Machine-learning estimates for materials that may not exist (not first-principles results)

With ML-DFT-r2SCAN, we obtain for a neutral O vacancy in TlInO2 (space group I-42d) a change in net magnetic moment per vacancy of 0.00 μB.

Calculations on a neutral S vacancy in Ti4BS3 (space group C2/m) with ML-DFT-r2SCAN yield a change in net magnetic moment per vacancy of 0.01 μB.

Calculations on a neutral Te vacancy in As2Mn10Te7 (space group Imm2) with ML-r2SCAN+rVV10 yield a change in net magnetic moment per vacancy of 0.00 μB.

With ML-DFT-r2SCAN, we obtain for neutral v_Br in Zn₂HgAuSb₂Br₂ (space group Pmma, no. 51) a change in net magnetic moment per vacancy of 0.00 μB.

Calculations on neutral v_N in In₂YN₃ (space group P3m1, no. 156) with ML-DFT-r2SCAN yield a change in net magnetic moment per vacancy of 0.00 μB.

Calculations on neutral v_Nb in Ru₆Nb₇P₈ (space group Pm, no. 6) with ML-DFT-r2SCAN yield a change in net magnetic moment per vacancy of 0.00 μB.

Calculations on neutral v_O in AlY₃O₆ (space group Cmc2₁, no. 36) with ML-DFT-r2SCAN yield a change in net magnetic moment per vacancy of 0.00 μB.

Calculations on neutral v_O in SrYO₄B (space group P6̄2m, no. 189) with ML-DFT-r2SCAN yield a change in net magnetic moment per vacancy of 0.00 μB.

With ML-r2SCAN+U, we obtain for neutral v_O in NiNa₂GeO₄ (space group Pc, no. 7) a change in net magnetic moment per vacancy of 0.00 μB.

With ML-r2SCAN+rVV10, we obtain for neutral v_In in InNd₂Se (space group Cmcm, no. 63) (remark: 4f moments left out) a change in net magnetic moment per vacancy of 0.00 μB.

Calculations on neutral v_N in Fe₂₄N₁₁ (space group C2/c, no. 15) with ML-DFT-r2SCAN yield a change in net magnetic moment per vacancy of 0.90 μB.

With ML-DFT-r2SCAN, we obtain for neutral v_Mg in Mg₂As₂Te (space group P222₁, no. 17) a change in net magnetic moment per vacancy of 0.00 μB.

Calculations on neutral v_O in TiNi₉Ag₅O₂₀ (space group P1̄, no. 2) with ML-r2SCAN+U yield a change in net magnetic moment per vacancy of 1.17 μB.

With ML-r2SCAN+rVV10, we obtain for neutral v_Se in SrBi₄Se₇ (space group P3̄m1, no. 164) a change in net magnetic moment per vacancy of 0.00 μB.

With ML-DFT-r2SCAN, we obtain for neutral v_S in Rb₃AsS₃ (space group P2₁3, no. 198) a change in net magnetic moment per vacancy of 0.00 μB.

Calculations on neutral v_Lu in In₂CoLu₃ (space group P4/mmm, no. 123) with ML-DFT-r2SCAN yield a change in net magnetic moment per vacancy of 0.13 μB.